# Estimates from a network trained on simulations for possibly hypothetical materials

YZrCr4 (space group I-4m2) was studied in ML-r2SCAN, where its average acoustic velocity equals 2.45 km/s.
MgBaHg$_{2}$S$_{4}$ (space group I-42m) was studied in ML-r²SCAN+rVV10, where its average acoustic velocity equals 1.96 km/s.
Within ML-r2SCAN, Sc$_{3}$Cu$_{4}$Ga$_{2}$ (space group C2/m) is found to have an average acoustic velocity of 3.22 km/s.
YMg$_{2}$S$_{3}$ (space group P4/nmm) was studied in ML-r2SCAN, where its average acoustic velocity equals 4.26 km/s.
Tb$_{2}$SnCuAs$_{2}$O$_{2}$ (space group P-4m2) was studied in ML-r2SCAN, where its average acoustic velocity equals 2.41 km/s.
EuMg2MnH8 (space group P-3m1) was studied in ML-r2SCAN, where its average acoustic velocity equals 3.76 km/s.
Y$_{4}$Ga$_{2}$CN (space group P-3m1) was studied in ML-r2SCAN, where its average acoustic velocity equals 3.51 km/s.
Within ML-r2SCAN, CaAg$_{2}$ (space group Imma) is found to have an average acoustic velocity of 1.87 km/s.
ordered Mg$_{0.4}$Hg$_{0.6}$InAgS$_{3}$ (space group Cm) was studied in ML-r²SCAN+rVV10, where its average acoustic velocity equals 1.92 km/s.
Th$_{2}$V$_{2}$Cr$_{5}$Pd (space group P4/mmm) was studied in ML-r2SCAN, where its average acoustic velocity equals 2.55 km/s.
Within ML-r2SCAN, Ba4GaNbO8 (space group P21/c) is found to have an average acoustic velocity of 2.88 km/s.
La5Mg3 (space group P4/mmm) was studied in ML-r2SCAN, where its average acoustic velocity equals 2.25 km/s.
Within ML-r2SCAN, Ca$_{3}$Sc$_{2}$Ge$_{3}$O$_{12}$ (space group Ia-3d) is found to have an average acoustic velocity of 4.59 km/s.
Within ML-r2SCAN, ScAu2Zn4 (space group P42/mnm) is found to have an average acoustic velocity of 1.55 km/s.
Within ML-r2SCAN, Ba$_{2}$PdOF$_{6}$ (space group Cc) is found to have an average acoustic velocity of 2.40 km/s.
Within ML-r2SCAN, PPt (space group P4/nmm) is found to have an average acoustic velocity of 2.64 km/s.
Sr$_{9}$AlZn$_{7}$Ga$_{12}$Ag$_{12}$ (space group P-62m) was studied in ML-r2SCAN, where its average acoustic velocity equals 2.13 km/s.
Na$_{2}$CuRuO$_{6}$ (space group I4/m) was studied in ML-r2SCAN, where its average acoustic velocity equals 3.38 km/s.
Ba$_{6}$Ra$_{4}$Zr$_{5}$O$_{20}$ (space group I4/mmm) was studied in ML-r²SCAN+rVV10, where its average acoustic velocity equals 3.49 km/s.
Ni$_{2}$SiO$_{4}$ (space group I-42d) was studied in ML-r2SCAN, where its average acoustic velocity equals 3.91 km/s.
Within ML-r²SCAN+rVV10, Ba$_{3}$CrSe$_{5}$ (space group P6$_{3}$/mcm) is found to have an average acoustic velocity of 2.31 km/s.
AlSb$_{2}$Te$_{4}$ (space group R-3m) was studied in ML-r²SCAN+rVV10, where its average acoustic velocity equals 1.67 km/s.
HgIn$_{2}$Te$_{4}$ (space group I-4) was studied in ML-r²SCAN+rVV10, where its average acoustic velocity equals 1.70 km/s.
YAuAl (space group Pnma) was studied in ML-r2SCAN, where its average acoustic velocity equals 2.75 km/s.